Calculated results with some random noise added

Calculations on substitutional Li on the Ga sublattice beside Fe in place of one Ga atom in beta-Ga2O3 (C2/m) with approximate HSE06 yield a position of the -1/-2 level above the VBM of 1.86 eV. Calculations on the Y_Al-V_Al pair in α-Al2O3 with approximate HSE06 (remark: Y_Al–v_Al can rearrange into a lower defect; v_Al can rearrange into a lower defect) yield a binding energy (positive if they attract) (between neutral defects) of 0.88 eV. With approximate HSE06, we obtain for the C_O-Y_Hf pair in Hf0.5Zr0.5O2 in hafnia's polar orthorhombic form, with Hf and Zr in alternate (001) planes (remark: the host may rearrange around C_O–Y_Hf(+5); C_O–Y_Hf(+5) may not be converged; the host may rearrange around C_O(+6); C_O(+6) may not be converged) a complex binding energy for total charge +5 of 0.83 eV. With approximate HSE06, we obtain for C substituting for O immediately neighbouring the S-on-O substitution in monoclinic HfO2 (remark: a level of C_O–S_O may be missing) a binding energy (positive if they attract) (C_O(+1) + S_O(0) → C_O–S_O(+1)) of 2.14 eV.